Compound & Symmetry & Case & Functional & Result \\
\hline
C$_2$H$_7$NO$_2$S & P2$_1$/c & - & ML-r2SCAN+rVV10 shifted to the HSE06 gap & onset of direct absorption at 10 per μm 8.71 eV \\
YPd$_6$Si$_6$ & Ibam & - & ML-r²SCAN & interband ε2 (5 eV) 9.2 \\
LaRh$_3$Ga$_2$ & P6/mmm & v$_\text{La}^{0}$ center & ML-PBEsol & change of the net moment by a vacancy -0.003 μB \\
MnGa2Se2O2 & C2 & - & ML-r²SCAN & distance to the next conduction band of its spin 1.00 eV \\
Sc$_2$CuAu$_3$ & Fmmm & - & ML-r²SCAN & interband ε2 (3 eV) 10.3 \\
MgS$_{0.4375}$Se$_{0.4375}$Te$_{0.125}$/AlAs$_{0.25}$P$_{0.75}$ interface, (001) orientation, at the in-plane lattice constant of AlP & - & - & ML-HSE06 + spin-orbit coupling & estimated second layer's gap 2.11 eV \\
Sr$_7$Cl$_2$F$_{12}$ & Pbca & - & ML-r2SCAN and HSE06 & strongest infrared line 231 cm-1 \\
Hf$_2$ZrFe$_4$As$_4$ & Pm & - & ML-r²SCAN & states at the Fermi level 0.290 per eV per atom \\
polar Dion–Jacobson phase CsNdNb$_2$O$_7$ & - & - & ML-r2SCAN + spin-orbit coupling & valence spin splitting 0.29 meV \\
Ba$_2$CuPt$_4$Sb$_3$ & P-4m2 & - & ML-r²SCAN & spin polarisation of current 15 % \\
ordered Zr$_{0.5}$Hf$_{0.5}$Pd$_7$ & P4/mmm & - & ML-r²SCAN & highest plasma frequency 4.30 eV \\
Al9V3Cd4SbAsO22 & P4/mmm & - & ML-r²SCAN & hydrostatic bulk modulus 152 GPa \\
BaIr$_2$GeP & I4mm & - & ML-r²SCAN & permittivity at 633 nm (ε2) 14.6 \\
Ge$_8$H$_{14}$N$_6$O$_2$Be & P-1 & - & ML-r2SCAN + spin-orbit coupling & conduction spin splitting 0.0 meV \\
Ta$_2$MoIr & Fmmm & - & ML-r²SCAN & cohesive energy with spin-orbit coupling 7.22 eV/atom \\
SrCdSe$_2$F & P4/nmm & - & ML-r²SCAN & estimated band gap with spin-orbit coupling 0.01 eV \\